Q: What does ML-DFT (r2SCAN) give for tetragonal MnNiAg (I4mm, No. 107)?
A: The absorption cross section per unit volume of a small sphere in water from 700 to 1350 nm is 6.60 μm²/μm³.

Task: estimate the ML-DFT (r2SCAN) result for a neutral vacancy on the Al sublattice in orthorhombic Ca₄AlTaO₈ (Cmmm, No. 65) (under aluminum-rich conditions).
Answer: unrelaxed E_form 14.3 eV

Q: What does ML-r2SCAN shifted to the HSE06 gap give for Ca11Ta8CrO34 (P21/c)?
A: The Δn(λ → ∞) is 0.054.

Q: What does ML-DFT (r2SCAN) give for monoclinic Ca₂Cu₂Ag (C2/c, No. 15)?
A: The localized surface plasmon resonance quality factor −ε1/ε2 at 633 nm is 1.17.